Learned estimates of DFT results for real and hypothetical materials:

[ML-DFT-r2SCAN] AgMn2InS4 (I-42m), at 300 K: thermal diffusivity due to phonons = 1.41 mm²/s
[ML-DFT-r2SCAN] Ba3Zn2SiSnP10 (C2), at 300 K: thermal diffusivity due to phonons = 1.18 mm²/s